{"formula": "CuPd", "sg": "C2/m", "case": "(51-1) surface", "xc": "ML-r2SCAN+rVV10", "surface energy [J/m²]": 1.9}
{"formula": "InGaAs (In fraction 0.125)–GaAsP (P fraction 0.125) heterointerface, pseudomorphic on In0.25Ga0.75As(001)", "xc": "ML-HSE06+SOC", "remark": "this method failed a lab check", "hole barrier from the first layer into the second [eV]": 0.0}
{"formula": "LaAl0.25Sc0.75O3/CaTi0.75Ge0.25O3 on LaGaO3(001)", "xc": "an ML model of a dielectric-dependent hybrid+SOC", "remark": "this method failed a lab check", "hole barrier from the first layer into the second [eV]": 0.1}
{"formula": "Cd (0001) on a Zr-terminated CaZrO3 (010) substrate", "xc": "ML-r2SCAN+rVV10 with HSE06 band edges", "electron barrier [eV]": 2.0}
{"formula": "MgSi5", "sg": "Cmcm", "case": "native Mg interstitial", "xc": "ML-r2SCAN with HSE06 band edges", "remark": "further charges may be stable", "transition level above valence band (+1/0) [eV]": 0.6}
{"formula": "Ag2CuPS4", "sg": "I-4", "case": "interstitial Ge", "xc": "an ML model of the study of a defect (r2SCAN, against HSE06's band edges)", "remark": "further charges may be stable", "defect's formation energy in mid-gap, under the growth that favours it [eV]": 3.1}
{"formula": "amorphous Be0.5Ta0.5O1.5N0.17 on InAs", "xc": "ML-r2SCAN with hybrid band edges", "remark": "a learned potential made the glass; this method failed a lab check", "electron barrier [eV]": 2.7}
{"formula": "MgSnF6", "sg": "R-3", "case": "(0001) surface", "xc": "ML-DFT (r2SCAN)", "ionization potential [eV]": 10.2}
{"formula": "SrRhSb", "sg": "Pnma", "case": "(210) surface", "xc": "ML-RPBE", "adsorption energy of C by RPBE [eV]": 3.1}
{"formula": "Ca2V5O9", "sg": "Ama2", "case": "neutral vacancy on the Ca sublattice, Ca-rich chemical potentials", "xc": "ML-DFT (r2SCAN)", "formation energy [eV]": 4.1}
{"formula": "SiGe (Ge fraction 0.96875)–ZnSe heterointerface, pseudomorphic on InP(001)", "xc": "ML-HSE06+SOC", "remark": "this method failed a lab check", "electron barrier from the first layer into the second [eV]": 0.4}
{"formula": "Na2Cu2TeO6", "sg": "Cmc2_1", "xc": "ML-PBE0", "estimated band gap [eV]": 4.3}
{"formula": "amorphous Hf70Al22Ta8 oxide", "xc": "ML-r2SCAN+rVV10", "remark": "a learned potential made the glass", "density [g/cm³]": 8.4}
{"formula": "Y3Ag2Al", "sg": "P4/mmm", "xc": "ML-DFT (r2SCAN)", "shear modulus [GPa]": 32}
{"formula": "Al2TiO5 (010) [Cmcm] on top of SiS2 (100) [Ibam]", "xc": "ML-r2SCAN+rVV10 with HSE06 band edges", "valence offset (film less substrate) [eV]": -2.1}
{"formula": "Hf3Rh2Cu", "sg": "P4/mmm", "xc": "ML-DFT (r2SCAN)", "plasma frequency [eV]": 4.7}